According to ML-r²SCAN and HSE06, BiHgO2 (R3m, no. 160) has a static dielectric constant κ of 20.7. According to ML-r2SCAN, In2Ca3N4 (R3, no. 146) has a static dielectric constant κ of 17.1. At the ML-r²SCAN and r²SCAN+rVV10 level, CdScAcTe2Se2 (Fd-3m, no. 227) shows a static dielectric constant κ of 16.1. At the ML-r²SCAN+U and HSE06 level, HfMg3O5 (P21/c, no. 14) shows a static dielectric constant κ of 18.1. At the ML-HSE06+D3 level, Sc2Ca3Ge2Te4Se4 (Pna21, no. 33) shows a static dielectric constant κ of 36.8. At the ML-r2SCAN level, AmB2O4Cl (P-1) shows a static dielectric constant κ of 9.3. According to ML-r²SCAN and PBEsol+U, Li6TeO6 (R-3, no. 148) has a static dielectric constant κ of 10.5. At the ML-r²SCAN and r²SCAN+rVV10 level, GaAgTeS (I212121, no. 24) shows a static dielectric constant κ of 10.8. At the ML-r2SCAN level, Mg2S2Cl3 (P-1, no. 2) shows a static dielectric constant κ of 5.50. At the ML-r²SCAN+U and HSE06 level, Co2MgO4 (P21, no. 4) shows a static dielectric constant κ of 9.5. According to ML-r2SCAN, PrPb3F15 (R3m) has a static dielectric constant κ of 8.0. At the ML-r²SCAN+U, with HSE06's ε∞ level, Sc4NiO8 (Cmmm, no. 65) shows a static dielectric constant κ of 16.4. According to ML-PBEsol+U, AuBaF4 (Cc, no. 9) has a static dielectric constant κ of 9.4. According to ML-r²SCAN and HSE06, LiSr2CoN2 (P42/mnm) has a static dielectric constant κ of 13.7. At the ML-r2SCAN level, K2TiOS2 (P21/c) shows a static dielectric constant κ of 7.7. According to ML-r2SCAN, ZnGeAsP (Cc, no. 9) has a static dielectric constant κ of 13.3. At the ML-r2SCAN level, ZnBaO2 (Cmcm, no. 63) shows a static dielectric constant κ of 16.8. According to ML-r2SCAN, Hf2InO4N (Cmcm, no. 63) has a static dielectric constant κ of 14.8. At the ML-r2SCAN level, TiAlPrBaO6 (P4mm, no. 99) shows a static dielectric constant κ of 31.9. At the ML-r²SCANh level, V3GdO9 (C2/c, no. 15) shows a static dielectric constant κ of 8.3. At the ML-r²SCAN and r²SCAN+rVV10 level, AgBaLiTe2 (I-4m2, no. 119) shows a static dielectric constant κ of 14.5. According to ML-r2SCAN, SrEr2O4 (Pnma) has a static dielectric constant κ of 17.7. According to ML-r2SCAN, Ag5AsS4Se (P4/nmm, no. 129) has a static dielectric constant κ of 14.6. At the ML-r²SCAN, with HSE06's ε∞ level, Ge2B2O5 (P1, no. 1) shows a static dielectric constant κ of 7.8.